Machine-learning estimates, not calculations

ML-r²SCAN+rVV10 run on Pnma Pt2Ge3(001) on P63mc CdS(10-10) (remark: this method failed a lab check: work of separation) finished: work of separation = 0.94 J/m²
ML-r²SCAN+rVV10 run on Rh(001)/fluorite-type CeO2(110) interface (remark: this method failed a lab check: a work of adhesion's change between two substrates) finished: work of separation = 1.96 J/m²